junction between β-Ga₁.₂₅Al₀.₇₅O₃ and β-Ga₀.₅Al₁.₅O₃, coherently strained to (−201)-oriented β-Ga₂O₃ by an ML model of a dielectric-dependent hybrid + SOC (remark: this method failed a lab check) -> electron barrier from the first layer into the second 0.63 eV